Machine-learning estimates, not calculations

We ran ML-estimated r2SCAN+rVV10 on tetragonal TaRu (110) on a rhombohedral Sb (0001) substrate and found that its work of separation is 2.04 J/m².

We ran ML-estimated r2SCAN+rVV10 on orthorhombic Cr3C2 (101) on a cubic LaP (100) substrate (remark: this method failed a lab check: work of separation) and found that its work of separation is 2.6 J/m².

When hexagonal WC (10-10) on a cubic Ni3Ge (110) substrate is calculated with ML-estimated r2SCAN+rVV10, the work of separation is 4.78 J/m².

We ran ML-estimated r2SCAN+rVV10 on hexagonal Mg (0001) on a tetragonal Ga2Te5 (101) substrate (remark: this method failed a lab check: work of separation) and found that its work of separation is 0.93 J/m².